Estimated by a model fitted to DFT

{"compound": "quartz (silicon(IV) oxide)", "space_group": "P3221", "system": "defect pair of vanadium at an interstitial site and a phosphorus substitutional on silicon", "method": "ML-HSE06", "remark": "shallow levels aren't counted", "transition level above valence band (-1/-2) [eV]": 7.6}
{"compound": "ferroelectric orthorhombic HfO2", "system": "Se on O's site next to Sr on Hf's site", "method": "ML-estimated HSE06", "remark": "shallow levels aren't counted", "thermodynamic -3/-4 level above the valence band [eV]": 6}
{"compound": "wurtzite BeO", "system": "P on the O sublattice immediately neighbouring Si substituting for Be", "method": "estimated HSE06", "remark": "shallow levels aren't counted", "+5/+4 charge-state transition energy above the VBM [eV]": 0.35}
{"compound": "diamond cubic Si", "space_group": "Fd-3m", "system": "Ag on Si's site next to interstitial Ni", "method": "ML-HSE06", "remark": "shallow levels aren't counted", "position of the +1/0 level above the VBM [eV]": 0.2}